crystal & symmetry & functional & formation energy from the elements [eV per atom] \\
\hline
YScV12H2 & R3m & ML-r2SCAN & -0.01 \\
zinc gallium telluride (ZnGa$_2$Te$_2$) & P-6m2 & ML-r²SCAN+rVV10 & -0.29 \\
Ba2NaAl2ZnHg8 & Pmmm & ML-r2SCAN & -0.31 \\
Ca$_5$Ac$_3$N$_2$O$_5$ & Pbcn & ML-r2SCAN & -2.41 \\